Estimated by a model fitted to DFT

ML-estimated HSE06 run on HfSiO4 (space group I41/amd), nearest-neighbor pair of S replacing an O atom and a Ge_Si substitution (remark: shallow levels aren't counted) finished: location of ε(+4/+2) above the valence band edge = 0.99 eV
ML-predicted HSE06 run on InGaZnO4 (space group P2/m), nearest-neighbor pair of Sc substituting for In and Ca replacing a Zn atom, an ordered alloy (remark: shallow levels aren't counted) finished: thermodynamic charge transition level (+1/0) from the valence band = 0.13 eV
ML-HSE06 run on α-Al2O3, Li on Al's site next to interstitial O (remark: shallow levels aren't counted) finished: transition level above valence band (-1/-2) = 2.45 eV
ML-HSE06 run on β-Ga2O3 (space group C2/m), nearest-neighbor pair of Si in place of one Ga atom and Mn on the Ga site (remark: shallow levels aren't counted) finished: +2/+1 ionization level above the VBM = 1.36 eV
ML-HSE06 run on bixbyite In2O3, 1NN complex of the Ge-on-In substitution with a single N interstitial (remark: shallow levels aren't counted) finished: ε(+3/+2) − E_V = 0.95 eV
ML-HSE06 run on cubic BAs, Sr_B-Zr_B complex (remark: shallow levels aren't counted) finished: transition level for +2/+1 relative to the VBM = 0.28 eV
surrogate HSE06 run on HfZrO4 (space group Pc), nearest-neighbor pair of a Cu atom at an interstitial site and Na in place of one Zr atom, an ordered alloy (remark: shallow levels aren't counted) finished: transition level above valence band (-2/-4) = 5.27 eV
surrogate HSE06 run on germanium, In on Ge's site next to Zn on Ge's site (remark: shallow levels aren't counted) finished: position of the -2/-3 level above the VBM = 0.61 eV
ML-estimated HSE06 run on SiGe, ordered as zinc blende (the real alloy is random), substitutional Sn on the Ge site and the F_Ge substitutional defect side by side (remark: shallow levels aren't counted) finished: transition level above valence band (+1/-1) = 0.79 eV
estimated HSE06 run on rutile SnO2, Si in place of one Sn atom paired with a V_Sn vacancy (remark: shallow levels aren't counted) finished: location of ε(-1/-3) above the valence band edge = 2.3 eV
ML-estimated HSE06 run on o-HfO2 (space group Pca21), one Ta atom in place of a host Hf atom paired with Ti substituting for Hf at nearest-neighbour distance (remark: shallow levels aren't counted) finished: transition level above valence band (-2/-3) = 5.43 eV
estimated HSE06 run on zinc-blende GaAs, extra Be atom between lattice sites immediately neighbouring the S_As substitutional defect (remark: shallow levels aren't counted) finished: position of the +3/+1 level above the VBM = 0.4 eV
ML-predicted HSE06 run on diamond cubic Si (space group Fd-3m), tin atom occupying a silicon site beside gold in place of one silicon atom (remark: shallow levels aren't counted) finished: transition level above valence band (+1/0) = 0.26 eV
estimated HSE06 run on 2H-WSe2, Li_W substitution next to O at a Se site (remark: shallow levels aren't counted) finished: -3/-4 level relative to the VBM = 1.44 eV
surrogate HSE06 run on bulk 2H-MoS2, nearest-neighbour configuration of Si on the Mo sublattice and a single S interstitial (remark: shallow levels aren't counted) finished: E(0/-1) − E_VBM = 0.89 eV
ML-HSE06 run on wurtzite ZnO, Cl_O substitutional defect paired with the Fe-on-Zn substitution at nearest-neighbour distance (remark: shallow levels aren't counted) finished: transition level above valence band (+2/+1) = 1.01 eV